Estimates for ideal, clean interfaces

ML-predicted r2SCAN+rVV10 predicts that cubic NiSi2(110) on a tetragonal Pd4S(001) substrate has a work of separation (WoS) of 3.62 J m⁻².

ML-predicted r2SCAN+rVV10 gives hexagonal MoP(0001) on a monoclinic BaBiO3(111) substrate (remark: this method failed a lab check: work of separation) a work of separation (WoS) of 3.61 J m⁻².

ML-predicted r2SCAN+rVV10 gives P63/mmc Sr(10-10) on P21/m TaSe3(10-2) a work of separation (WoS) of 2.03 J m⁻².

ML-predicted r2SCAN+rVV10 predicts that hexagonal Tl(10-10) on an orthorhombic NiSi(011) substrate has a work of separation (WoS) of 1.48 J m⁻².

ML-predicted r2SCAN+rVV10 predicts that orthorhombic HfSi(001) on an orthorhombic Ag3PS4(010) substrate (remark: this method failed a lab check: work of separation) has a work of separation (WoS) of 1.29 J m⁻².

ML-predicted r2SCAN+rVV10 gives hexagonal Ru2B3(10-12) on a cubic Pd3Sn(100) substrate a work of separation (WoS) of 4.22 J m⁻².

ML-predicted r2SCAN+rVV10 gives Cmcm ScSi(010) on I41/amd Sn(100) a work of separation (WoS) of 1.7 J m⁻².

ML-predicted r2SCAN+rVV10 gives cubic ZrMo2(100) on an orthorhombic Sb2S3(100) substrate (remark: this method failed a lab check: work of separation) a work of separation (WoS) of 3.49 J m⁻².

ML-predicted r2SCAN+rVV10 gives Fm-3m PbF2(110) on P63/mmc SrIn2P2(10-10) a work of separation (WoS) of 0.43 J m⁻².

ML-predicted r2SCAN+rVV10 predicts that hexagonal TiB2(0001) on a cubic Sc3InN(111) substrate has a work of separation (WoS) of 5.46 J m⁻².

ML-predicted r2SCAN+rVV10 predicts that the Ti-terminated TiB2(0001)/Cd(0001) interface (remark: this method has passed no lab check, and failed one on pairs that react) has an interfacial cleavage energy of 3.21 J m⁻².

ML-predicted r2SCAN+rVV10 gives rhombohedral InF3(01-12) on an orthorhombic LaYO3(110) substrate a work of separation (WoS) of 1.81 J m⁻².